Predictions of a model fitted to DFT for real and hypothetical materials (not simulated directly):

When a Cr(110) coating on SrO-terminated cubic perovskite-structured SrTiO₃(001) is calculated with ML-r2SCAN+rVV10 (remark: this method failed a lab check), the ideal work of separation (W_sep) is 1.04 J/m2.
When Zn(0001) on Sn-ended CaSnO3(010) (orthorhombic perovskite structure) is calculated with ML-r2SCAN+rVV10 (remark: this method failed a lab check), the ideal work of separation (W_sep) is 1.08 J/m2.
We ran ML-r2SCAN+rVV10 on a W(110) coating on Y-terminated aluminium diboride-structured YB₂(0001) (remark: this method failed a lab check) and found that its ideal work of separation (W_sep) is 3.59 J/m2.
When a Tl(0001) coating on delafossite-structured PdCoO₂(011̄2) is calculated with ML-r2SCAN+rVV10 (remark: this method failed a lab check), the ideal work of separation (W_sep) is 1.33 J/m2.
We ran ML-r2SCAN+rVV10 on a Sb(0001) coating on ζ-Fe2N-structured W₂C(101) (remark: this method failed a lab check) and found that its ideal work of separation (W_sep) is 1.80 J/m2.
When a Sn(100) coating on Pt-terminated delafossite-structured PtCoO₂(0001) is calculated with ML-r2SCAN+rVV10 (remark: this method failed a lab check), the ideal work of separation (W_sep) is 4.07 J/m2.
We ran ML-r2SCAN+rVV10 on a Ti(0001) coating on TaN-terminated ε-Fe2N-structured Ta₂N(101̄1) (remark: this method failed a lab check) and found that its ideal work of separation (W_sep) is 4.43 J/m2.
We ran ML-r2SCAN+rVV10 on a TiN(001) coating on fluorite-structured BaF₂(110) (remark: this method failed a lab check) and found that its ideal work of separation (W_sep) is 0.59 J/m2.
We ran ML-r2SCAN+rVV10 on an Au(111) coating on fluorite-structured ThO₂(111) (remark: this method failed a lab check) and found that its ideal work of separation (W_sep) is 0.76 J/m2.
We ran ML-r2SCAN+rVV10 on a Ti(0001) coating on CrB-structured VB(111) (remark: this method failed a lab check) and found that its ideal work of separation (W_sep) is 5.24 J/m2.
We ran ML-r2SCAN+rVV10 on Pd(111) on MoC(10−11) (tungsten carbide structure) (remark: this method failed a lab check) and found that its ideal work of separation (W_sep) is 4.14 J/m2.
When a CuPd(110) coating on Al-terminated 211 MAX-structured Ta₂AlC(0001) is calculated with ML-r2SCAN+rVV10 (remark: this method failed a lab check), the ideal work of separation (W_sep) is 4.13 J/m2.
When a CuZn(110) coating on zircon-structured YVO₄(100) is calculated with ML-r2SCAN+rVV10 (remark: this method failed a lab check), the ideal work of separation (W_sep) is 0.61 J/m2.
When a Rh(111) coating on Mo-terminated A15-structured Mo₃Si(001) is calculated with ML-r2SCAN+rVV10 (remark: this method failed a lab check), the ideal work of separation (W_sep) is 4.75 J/m2.
When Mg(0001) on SnO(001) (litharge structure) is calculated with ML-r2SCAN+rVV10 (remark: this method failed a lab check), the ideal work of separation (W_sep) is 0.44 J/m2.
When a Pd(001) coating on anti-CdI2-structured Ta₂C(0001) is calculated with ML-r2SCAN+rVV10 (remark: this method failed a lab check), the ideal work of separation (W_sep) is 5.71 J/m2.
When a Rh(111) coating on FeB-structured TiB(210) is calculated with ML-r2SCAN+rVV10 (remark: this method failed a lab check), the ideal work of separation (W_sep) is 5.18 J/m2.
We ran ML-r2SCAN+rVV10 on TiN(001) on SnO2(101) (rutile structure) (remark: this method failed a lab check) and found that its ideal work of separation (W_sep) is 2.23 J/m2.
When an In(101) coating on β-NaFeO2-structured LiGaO₂(100) is calculated with ML-r2SCAN+rVV10 (remark: this method failed a lab check), the ideal work of separation (W_sep) is 1.34 J/m2.
When Pt(001) on C-ended W2C(110) (ζ-Fe2N structure) is calculated with ML-r2SCAN+rVV10 (remark: this method failed a lab check), the ideal work of separation (W_sep) is 3.93 J/m2.
When a Rh(111) coating on rock salt-structured ZrC(001) is calculated with ML-r2SCAN+rVV10 (remark: this method failed a lab check), the ideal work of separation (W_sep) is 3.57 J/m2.
We ran ML-r2SCAN+rVV10 on a Pd(111) coating on ζ-Fe2N-structured W₂C(101) (remark: this method failed a lab check) and found that its ideal work of separation (W_sep) is 4.17 J/m2.
We ran ML-r2SCAN+rVV10 on a Ce(001) coating on rock salt-structured KBr(001) (remark: this method failed a lab check) and found that its ideal work of separation (W_sep) is 0.37 J/m2.
When a Be(0001) coating on C(110) (diamond type) is calculated with ML-r2SCAN+rVV10 (remark: this method failed a lab check), the ideal work of separation (W_sep) is 4.06 J/m2.
We ran ML-r2SCAN+rVV10 on a K(110) coating on Mo-terminated tungsten carbide-structured MoC(0001) (remark: this method failed a lab check) and found that its ideal work of separation (W_sep) is 1.02 J/m2.
When a Zr(0001) coating on B-terminated aluminium diboride-structured TiB₂(0001) is calculated with ML-r2SCAN+rVV10 (remark: this method failed a lab check), the ideal work of separation (W_sep) is 6.27 J/m2.
We ran ML-r2SCAN+rVV10 on a Ni(111) coating on CuAl2-structured W₂B(101) (remark: this method failed a lab check) and found that its ideal work of separation (W_sep) is 4.98 J/m2.
When W(110) on Ga2O3(100) (β-gallia structure) is calculated with ML-r2SCAN+rVV10 (remark: this method failed a lab check), the ideal work of separation (W_sep) is 1.59 J/m2.
We ran ML-r2SCAN+rVV10 on NiAl(110) on BeAl2O4(101) (olivine structure) (remark: this method failed a lab check) and found that its ideal work of separation (W_sep) is 1.29 J/m2.
We ran ML-r2SCAN+rVV10 on a Tl(0001) coating on β-YF3-structured YF₃(001) (remark: this method failed a lab check) and found that its ideal work of separation (W_sep) is 0.41 J/m2.
When a TiN(001) coating on Ti-terminated 312 MAX-structured Ti₃SiC₂(0001) is calculated with ML-r2SCAN+rVV10 (remark: this method failed a lab check), the ideal work of separation (W_sep) is 2.89 J/m2.
We ran ML-r2SCAN+rVV10 on a Zn(0001) coating on rock salt-structured BaO(001) (remark: this method failed a lab check) and found that its ideal work of separation (W_sep) is 0.82 J/m2.